Surrogate-model predictions

{"formula": "4H-SiC", "case": "Fe on Si's site next to Se on C's site", "xc": "ML-predicted HSE06", "binding energy evaluated at the conduction band's bottom [eV]": 1.66}
{"formula": "polar orthorhombic HfO2", "case": "substitutional P on the O site and Ti substituting for Hf on neighbouring sites", "xc": "surrogate HSE06", "binding energy evaluated at the host's own trapped hole's level [eV]": -0.91}